ML-r2SCAN and r2SCAN+rVV10 predicts that Mg5YCa4Sb2As3P2 (Fdd2, No. 43) has an ionic dielectric constant of 8.